These calculated values have been blurred a little, so none is exact.

With the approximate HSE06 functional, the partition energy in In0.25Ga0.75N relative to GaN for C_N at the In0.25Ga0.75N/GaN(0001) interface (2.85×10¹⁴ per cm²) works out to about -0.26 eV.
The value we adopt for the approximate HSE06 binding energy Eb for neutral defects (isolated defects minus complex) of the Mg(Ga)-Se(As) complex in cubic gallium(III) arsenide is 1.83 eV.
We consider a vacancy of Si next to interstitial O in β-Si3N4 (P63/m) (remark: v_Si–O_i(+2) can rearrange into a lower defect; v_Si–O_i can rearrange into a lower defect), for which the approximate r²SCAN metastable trap level Et − Ev (2+/1+) is 0.15 eV.
Checked the approximate r²SCAN binding energy Eb for Ge(Al)^{•} + O(N)^{•} ⇌ (Ge(Al)-O(N))^{••} (isolated defects minus complex) for the Ge(Al)-O(N) complex in wurtzite aluminum nitride (P6_3mc, hexagonal) and got -1.03 eV.
